Rough figures, taken from calculations and perturbed at random

Q: What does approximate r2SCAN meta-GGA give for He$_{i}$ diffusion in Ti (space group P6$_{3}$/mmc) (hcp)?
A: The 3D migration barrier is 0.1 eV.

Task: estimate the approximate HSE06 hybrid DFT result for Li$_{i}$ diffusion in ordered Hf$_{0.5}$Zr$_{0.5}$O$_{2}$ (space group Pc) (ordered ferroelectric, q=+1).
Answer: migration barrier height along [1 0 0] 1.01 eV

Q: What does approximate HSE06 hybrid DFT give for K$_{i}$ diffusion in C (space group Fd-3m) (diamond-cubic, q=+1)?
A: The 3D migration barrier is 2.53 eV.

Q: What does approximate r2SCAN meta-GGA give for vacancy-assisted diffusion of substitutional Si on Ga sites in GaAs (space group F-43m) (zinc-blende, q=-2)?
A: The 3D migration barrier is 2.64 eV.

Q: What does approximate r2SCAN meta-GGA give for interstitial vanadium diffusion in HfSiO$_{4}$ (space group I4$_{1}$/amd) (zircon-type, q=+2, unpaired electrons: 3)?
A: The migration barrier height along [0 0 1] is 0.81 eV.

Q: What does approximate r2SCAN meta-GGA give for F$_{i}$ diffusion in ZrSiO$_{4}$ (space group I4$_{1}$/amd) (zircon-type, q=+1) (remark: At the highest saddle the closed shell isn't the lowest electronic state)?
A: The migration barrier height along [0 1 0] is 1.34 eV.

Task: estimate the approximate r2SCAN meta-GGA result for Au migration by the interstitial mechanism in BN (space group P63/mmc) (hexagonal, charge -1).
Answer: migration barrier within the (0 0 1) plane 0.23 eV

Task: estimate the approximate r2SCAN meta-GGA result for Mn$_{i}$ diffusion in GaN (space group P6$_{3}$mc) (wurtzite, q=+2, unpaired electrons: 5).
Answer: migration barrier within the (0 0 1) plane 1.59 eV

Task: estimate the approximate HSE06 hybrid DFT result for B$_{i}$ diffusion in TiO$_{2}$ (space group P4$_{2}$/mnm) (rutile, q=+3).
Answer: migration barrier height along [0 0 1] 0.91 eV

Task: estimate the approximate r2SCAN meta-GGA result for Ta migration by the interstitial mechanism in Y3Al5O12 (space group Ia-3d) (garnet, charge +5) (remark: In r2SCAN a form with the displaced host atom further from the guest, or the host further rearranged, lies up to 0.5 eV below the lowest compact form).
Answer: 3D migration barrier 2.13 eV

Task: estimate the approximate HSE06 hybrid DFT result for Hf$_{i}$ diffusion in SnO$_{2}$ (space group P4$_{2}$/mnm) (rutile, q=+4).
Answer: migration barrier height along [0 0 1] 1.03 eV

Task: estimate the approximate HSE06 hybrid DFT result for Mo$_{i}$ diffusion in SiC (space group P6$_{3}$mc) (4H, q=+1, unpaired electrons: 1).
Answer: migration barrier within the (0 0 1) plane 3.66 eV

Task: estimate the approximate r2SCAN meta-GGA result for B$_{i}$ diffusion in ZrO$_{2}$ (space group P4$_{2}$/nmc) (tetragonal, q=+3) (remark: With this defect the whole of the smaller supercell can distort from the tetragonal structure, and fall in r2SCAN by 0.2 eV).
Answer: migration barrier within the (0 0 1) plane 1.09 eV

Q: What does approximate r2SCAN meta-GGA give for Mn migration by the interstitial mechanism in WS2 (space group P63/mmc) (bulk 2H, charge +2, unpaired electrons: 5)?
A: The migration barrier within the (0 0 1) plane is 1.03 eV.